FeAsSi (Pmn2₁, no. 31) / ML-DFT (r2SCAN) (remark: without LO-TO splitting) / highest phonon wavenumber at q = 0 (without LO–TO splitting) 428 cm-1
Sb₃S₄ (R3̄m, no. 166) / ML-r²SCAN+rVV10 (remark: without LO-TO splitting) / highest phonon wavenumber at q = 0 (without LO–TO splitting) 280 cm-1
Ti2TcO6 (Pmc21) / ML-r²SCAN+U (remark: without LO-TO splitting) / highest phonon wavenumber at q = 0 (without LO–TO splitting) 806 cm-1
Be₂Zn₇TeO₁₂ (F4̄3m, no. 216) / ML-r²SCAN+U+rVV10 (remark: without LO-TO splitting) / highest phonon wavenumber at q = 0 (without LO–TO splitting) 843 cm-1
OsIrSiP₇ (Cc, no. 9) / ML-DFT (r2SCAN) (remark: without LO-TO splitting) / highest phonon wavenumber at q = 0 (without LO–TO splitting) 538 cm-1
Cu₂CdGeTe₃Se (Cm, no. 8) / ML-DFT (r2SCAN) (remark: without LO-TO splitting) / highest phonon wavenumber at q = 0 (without LO–TO splitting) 239 cm-1
Hf₂ZrC₃O₁₂ (C2, no. 5) / ML-DFT (r2SCAN) (remark: without LO-TO splitting) / highest phonon wavenumber at q = 0 (without LO–TO splitting) 1523 cm-1
Y2ZnZrO6 (P21/c) / ML-r²SCANh (remark: without LO-TO splitting) / highest phonon wavenumber at q = 0 (without LO–TO splitting) 674 cm-1
K2Cu3Ge4SiO14 (P-1) / ML-DFT (r2SCAN) (remark: without LO-TO splitting) / highest phonon wavenumber at q = 0 (without LO–TO splitting) 978 cm-1
Ba₄RuO₆ (R3̄c, no. 167) / ML-DFT (r2SCAN) (remark: without LO-TO splitting) / highest phonon wavenumber at q = 0 (without LO–TO splitting) 533 cm-1
Ca₈Mg₃Ti₄PbO₂₀ (Cc, no. 9) / ML-DFT (r2SCAN) (remark: without LO-TO splitting) / highest phonon wavenumber at q = 0 (without LO–TO splitting) 751 cm-1
Mn₂AsP (Fmmm, no. 69) / ML-DFT (r2SCAN) (remark: without LO-TO splitting) / highest phonon wavenumber at q = 0 (without LO–TO splitting) 335 cm-1
Ca₃Mg₆Ga₃₁ (R32, no. 155) / ML-DFT (r2SCAN) (remark: without LO-TO splitting) / highest phonon wavenumber at q = 0 (without LO–TO splitting) 254 cm-1
Mg₇FeSi₄O₁₆ (P1̄, no. 2) / ML-r²SCAN+U (remark: without LO-TO splitting) / highest phonon wavenumber at q = 0 (without LO–TO splitting) 1002 cm-1
Ti₄MnCo₇Sn₄ (P1̄, no. 2) / ML-DFT (r2SCAN) (remark: without LO-TO splitting) / highest phonon wavenumber at q = 0 (without LO–TO splitting) 270 cm-1
BaRa₂Br₄Cl₂ (Cmc2₁, no. 36) / ML-r²SCAN+rVV10 (remark: without LO-TO splitting) / highest phonon wavenumber at q = 0 (without LO–TO splitting) 182 cm-1
C6H6N4O8 (C2/m) / ML-r²SCAN+rVV10 (remark: without LO-TO splitting) / highest phonon wavenumber at q = 0 (without LO–TO splitting) 3492 cm-1
Nd4Si4O5N6 (P213) / ML-DFT (r2SCAN) (remark: without LO-TO splitting) / highest phonon wavenumber at q = 0 (without LO–TO splitting) 1040 cm-1
ZnSiAs₂ (I4̄2d, no. 122) / ML-r²SCANh (remark: without LO-TO splitting) / highest phonon wavenumber at q = 0 (without LO–TO splitting) 408 cm-1
BaTcOF₄ (Pbcm, no. 57) / ML-r²SCAN+U (remark: without LO-TO splitting) / highest phonon wavenumber at q = 0 (without LO–TO splitting) 809 cm-1
Gd₂Zr₂Zn₁₄O₂₉ (P1, no. 1) / ML-DFT (r2SCAN) (remark: without LO-TO splitting) / highest phonon wavenumber at q = 0 (without LO–TO splitting) 932 cm-1
Eu₂AlTe₂RhO₁₂ (P6̄m2, no. 187) / ML-DFT (r2SCAN) (remark: without LO-TO splitting) / highest phonon wavenumber at q = 0 (without LO–TO splitting) 742 cm-1
RaSc₂Ga₂Si₃O₁₃ (P3̄m1, no. 164) / ML-r²SCANh (remark: without LO-TO splitting) / highest phonon wavenumber at q = 0 (without LO–TO splitting) 1075 cm-1
Cd₃TeO₅ (I4₁/a, no. 88) / ML-DFT (r2SCAN) (remark: without LO-TO splitting) / highest phonon wavenumber at q = 0 (without LO–TO splitting) 670 cm-1
La₃NbPbS₈ (R3̄m, no. 166) / ML-r²SCANh (remark: without LO-TO splitting) / highest phonon wavenumber at q = 0 (without LO–TO splitting) 347 cm-1
Au₂IF·H₂O (P2₁, no. 4) / ML-r²SCAN+rVV10 (remark: without LO-TO splitting) / highest phonon wavenumber at q = 0 (without LO–TO splitting) 3335 cm-1
BeSeO4 (P21/m) / ML-DFT (r2SCAN) (remark: without LO-TO splitting) / highest phonon wavenumber at q = 0 (without LO–TO splitting) 1052 cm-1
CH₁₀InFN₂O₆P₂ (Cmcm, no. 63) / ML-r²SCAN+rVV10 (remark: without LO-TO splitting) / highest phonon wavenumber at q = 0 (without LO–TO splitting) 3392 cm-1
TlSnF₃ (C2, no. 5) / ML-r²SCAN+U (remark: without LO-TO splitting) / highest phonon wavenumber at q = 0 (without LO–TO splitting) 454 cm-1
Be₄Ti₂N (I4₁/amd, no. 141) / ML-DFT (r2SCAN) (remark: without LO-TO splitting) / highest phonon wavenumber at q = 0 (without LO–TO splitting) 825 cm-1
NaHoTa₂AgH₃O₉ (C2/m, no. 12) / ML-DFT (r2SCAN) (remark: without LO-TO splitting) / highest phonon wavenumber at q = 0 (without LO–TO splitting) 3435 cm-1
Ca3Er7In11Si3O36 (Ia-3d) / ML-DFT (r2SCAN) (remark: without LO-TO splitting) / highest phonon wavenumber at q = 0 (without LO–TO splitting) 896 cm-1